ML estimates for possibly hypothetical materials (not simulated directly).

| Crystal | Symmetry | System | Theory | Remark | Result |
|---|---|---|---|---|---|
| triclinic Mn3Fe9Ni | P1 | (1-12) face | ML-DFT-r2SCAN | - | surface energy 2.30 J/m2 |
| rhombohedral AlIn6SiNi6Bi | R-3m | - | ML-DFT-r2SCAN | - | formation energy -0.22 eV/atom |
| orthorhombic Na2MgZnH2I4 | Pnma | - | ML-DFT-r2SCAN | - | hole mass 2.32 m_e |
| RhIn on InP(110) | - | - | ML-DFT-r2SCAN | - | interface energy 0.69 J/m² |
| orthorhombic CaBeP4O12 | C222_1 | (010) face | ML-DFT-r2SCAN | - | surface energy 0.73 J/m2 |
| VOsB2 | R3m | - | ML-DFT-r2SCAN | - | bulk modulus 312 GPa |
| monoclinic FrSi8H | P2/m | - | ML-DFT-HSE06 | - | estimated band gap 1.07 eV |
| triclinic Ge2TiF8 | P-1 | - | ML-r2SCAN+U+rVV10 | - | mean electron effective mass 18.1 m_e |
| orthorhombic NaBaH3 | Pnma | - | ML-GW (G0W0 from r2SCAN) | - | estimated band gap 4.89 eV |
| Sr2LaY4Ti3Te2O2 | P4/mmm | - | ML-DFT-r2SCAN | - | bulk modulus 66 GPa |
| Ge/Ge0.96875Sn0.03125 on Si0.75Ge0.25(001) | - | - | ML-HSE06 + spin-orbit coupling | this method failed a lab check | hole barrier from the first layer into the second -0.07 eV |
| ZnSc3BiGa4TiO15 | P21 | - | ML-DFT-r2SCAN | - | static dielectric constant 22.2 |
| rhombohedral HfPaN3 | R-3 | - | ML-HSE06+D3 | - | formation energy -1.84 eV/atom |
| Cr (110)/rutile-structured GeO2 (100) | - | - | ML-r2SCAN+rVV10 with HSE06 band edges | - | electron barrier 0.19 eV |
| orthorhombic Cu2SnTe3 (010) on a cubic HfMo2 (110) substrate | - | - | ML-r2SCAN+rVV10 | this method failed a lab check | work of separation 2.87 J/m² |
| orthorhombic Pb4Hf14O23 | Cmmm | neutral vacant lead site, Pb-rich regime | ML-DFT-r2SCAN | - | formation energy 0.38 eV |